Task: estimate the ML-r²SCANh result for PrLaW2N6 (space group P21/m).
Answer: electronic permittivity 6.54

Q: What does ML-r²SCAN+rVV10 give for the Rh(110)/ML TiS3 junction?
A: The unrelaxed work of separation is 3.07 J/m².

Task: estimate the ML-DFT (r2SCAN) result for the (1-10) face of Ca3H33Pd7N7Cl22 (space group P1) (from the bulk band edges).
Answer: ionization potential 6.20 eV

Q: What does ML-r²SCAN+U give for Ca8ScCr7Ag8F48 (space group P2_1)?
A: The electron effective mass is 5.4 m_e.

Q: What does ML-r²SCAN and r²SCAN+rVV10 give for InGeS (space group R-3m)?
A: The static dielectric constant is 11.1.

Q: What does ML-DFT (PBEsol) give for the (310) surface of Ga2RuO6 (space group P42/mnm)?
A: The surface energy is 0.92 J/m2.

Task: estimate the ML-DFT (r2SCAN) result for the interface between crystalline HfNbN2 and Al2O3, with 2 interfacial O atoms per nm² (remark: a learned potential made the glass).
Answer: unrelaxed work of separation 3.56 J/m²

Q: What does ML-DFT (r2SCAN) give for Mn at infinite dilution in Mo (space group P4_132)?
A: The heat of solution from its element is 0.18 eV.

Q: What does ML-DFT (r2SCAN) give for Sr at infinite dilution in face-centered cubic Pd?
A: The heat of solution from its element is -0.58 eV.

Task: estimate the ML-r²SCAN+rVV10 result for glassy Ga15Se5S80 (remark: a learned potential made the glass).
Answer: Young's modulus 15.3 GPa

Task: estimate the ML-DFT (r2SCAN) result for the interface between crystalline Hf3YC4 and ZrO2 (remark: a learned potential made the glass).
Answer: unrelaxed work of separation 4.18 J/m²

Q: What does ML-r²SCAN+U give for Mn4Tc6Sn3Ge2O40 (space group P3)?
A: The mean linear thermal expansion at 300 K is 9.8 ppm/K.

Task: estimate the ML-r²SCAN+rVV10 with HSE06 band edges result for the orthorhombic Pd3Te2(010)/orthorhombic PdS2(001) contact (remark: this method failed a lab check).
Answer: electron barrier 0.30 eV

Q: What does ML-r²SCAN+rVV10 with HSE06 band edges give for P63mc AlN(0001)A on R-3m GeSb2Te4(0001)?
A: The valence offset (film less substrate) is -2.62 eV.

Q: What does ML-r²SCAN+rVV10 give for amorphous Ta50In50 oxide (remark: a learned potential made the glass)?
A: The Young's modulus is 101 GPa.

Task: estimate the ML-r²SCAN+rVV10 with HSE06 band edges result for the hexagonal NbB2(10-11)/cubic GeTe(100) contact (remark: this method failed a lab check).
Answer: electron barrier 0.29 eV

Task: estimate the ML-r²SCAN with HSE06 band edges result for Ni on Cu's site in Cu2Al2TeSe3 (space group C2) (in the growth that favours it most) (remark: further charges may be stable).
Answer: formation energy with Fermi level in mid gap 0.63 eV

Q: What does ML-r²SCAN+D3 give for glassy Si42Te39S19 (remark: a learned potential made the glass)?
A: The estimated gap without tail states is 1.61 eV.

Task: estimate the ML-r²SCAN+rVV10 result for the copper magnesium scandium selenide CuMgScSe3 (space group Cmcm) (absolute temperature 300 K).
Answer: isotopically pure lattice thermal conductivity 2.13 W/(m K)

Q: What does ML-r²SCAN on a learned potential's paths give for migration of the O vacancy in lanthanum copper oxide La4Cu2O (space group C2/m) (path: the easiest)?
A: The migration barrier is 1.87 eV.

Q: What does ML-r²SCAN with HSE06 band edges give for N_O in indium oxide InO (space group I4/mmm) (Δμ at the growth limit of lowest defect ΔH_f) (remark: further charges may be stable)?
A: The formation energy with Fermi level in mid gap is 2.51 eV.

Task: estimate the ML-DFT (r2SCAN) result for the (013) surface of CdIrO3 (space group Pnma).
Answer: surface energy 1.41 J/m2

Q: What does ML-DFT (r2SCAN) give for the niobium manganese iron carbide Nb3Mn2FeC (space group Fd-3m)?
A: The plasma frequency is 1.55 eV.

Task: estimate the ML-HSE06+SOC result for the junction between Si0.375Ge0.59375Sn0.03125 and Ge grown on Ge(110) (remark: this method failed a lab check).
Answer: hole barrier from the first layer into the second -0.21 eV